Rough figures, taken from calculations and perturbed at random

Calculations on the Cl_C-N_C complex in 4H-SiC with approximate HSE06 yield an energy released by the reaction Cl_C(0) + N_C(+1) → Cl_C–N_C(+1) of 0.21 eV. Calculations on the Ca_Al substitutional defect and the Hf-on-Al substitution on neighbouring sites in sapphire (Al2O3) with approximate HSE06 yield a reaction energy gain for Ca_Al(0) + Hf_Al(+1) → Ca_Al–Hf_Al(+1) of 0.65 eV. With approximate HSE06, we obtain for Be_Al–V_Al pair, q = -4 in AlN (space group P63mc) (wurtzite) (remark: The guest and the vacancy have formal charges of one sign, so they may repel, and be kept together only by the definition) a migration barrier (within the (0 0 1) plane) of 2.44 eV. With approximate HSE06, we obtain for Ge at a Zr site beside Ga in place of one Zr atom in baddeleyite (ZrO2) a transition level above valence band (0/-1) of 0.55 eV. With approximate HSE06, we obtain for the first-neighbour pair formed by Sr on the Hf sublattice and Y at a site normally held by Zr in Hf0.5Zr0.5O2 in hafnia's polar orthorhombic form, with Hf and Zr in alternate (001) planes a transition level for -1/-3 relative to the VBM of 1.03 eV. Calculations on the first-neighbour pair formed by the O_i defect and a single O interstitial in InGaZnO4 (space group P2/m) (an ordered alloy) with approximate HSE06 yield a thermodynamic 0/-2 level above the valence band of 2.53 eV. With approximate HSE06, we obtain for As substituting for N with a single C atom replacing Ga as its nearest neighbour in α-GaN (remark: As_N–C_Ga(+1) can rearrange into a lower defect; As_N–C_Ga can rearrange into a lower defect) a binding energy at E_F = mid-gap of 1.77 eV. Calculations on a vacancy of La next to interstitial H in hexagonal La2O3 with approximate HSE06 (remark: the host may rearrange around v_La–H_i(+1); the host may rearrange around v_La–H_i(0)) yield a transition level above valence band (+1/0) of 0.31 eV.